Properties predicted by machine learning for known or invented materials

| Crystal | Symmetry | Theory | Total magnetic moment per atom [μ_B/atom] |
|---|---|---|---|
| monoclinic K6GeC2O9 | C2/m, no. 12 | ML-DFT-r2SCAN | 0.000 |